Output of a DFT surrogate for known or invented materials (not first-principles results):

I41md NbAs(101) on Pm-3m ThRh3(100) | ML-r2SCAN+rVV10 | contact potential: -0.22 eV
Ti₃Al(0001) on NbP(103) | ML-r2SCAN+rVV10 | contact potential: -0.62 eV
Ti₂AlN(0001) on Rh(111) | ML-r2SCAN+rVV10 | contact potential: -0.30 eV
cubic TaN(100) on SrTl(111) | ML-r2SCAN+rVV10 | contact potential: -0.30 eV
VRh₃(111) on LaCu₂(10-11) | ML-r2SCAN+rVV10 | contact potential: 1.99 eV
CoPt(100) on Pd₄Se(110) | ML-r2SCAN+rVV10 | contact potential: -0.17 eV
NbAs₂(20-1) on Fe(100) | ML-r2SCAN+rVV10 | contact potential: 1.27 eV
TaS₃(10-2) on Pd(100) | ML-r2SCAN+rVV10 | contact potential: -0.09 eV